ML-r2SCAN+rVV10 predicts that AlNaRb2As2 in P63/mmc has a hole eff. mass of 1.3 m_0.
ML-r2SCAN predicts that TaGaBa4O8 in Cmmm has a hole eff. mass of 2.6 m_0.
ML-r2SCAN+rVV10 predicts that WPb15S48 in P1 has a hole eff. mass of 3.2 m_0.
ML-r2SCAN+rVV10 gives TlNa5F8 in Immm a hole eff. mass of 7 m_0.
ML-r2SCAN predicts that Ta7LaO19 in P-6c2 has a hole eff. mass of 6 m_0.
ML-r2SCAN predicts that AlRhO3 in P63/mmc has a hole eff. mass of 3.1 m_0.
ML-r2SCAN+rVV10 predicts that GdIrBr6 in C2 has a hole eff. mass of 2.2 m_0.
ML-r2SCAN+rVV10 predicts that ThRb3Cl7 in Cm has a hole eff. mass of 10 m_0.
ML-r2SCAN+rVV10 gives Au2GeSeS2 in Cmc21 a hole eff. mass of 0.8 m_0.
ML-r2SCAN+U predicts that Fe2Sc2Ca3Ba3Te4O24 in Pm has a hole eff. mass of 4 m_0.
ML-r2SCAN+rVV10 gives ZrTe2O8 in C2/m a hole eff. mass of 3 m_0.
ML-r2SCAN+rVV10 gives SiAs2Se5 in P21/m a hole eff. mass of 1.0 m_0.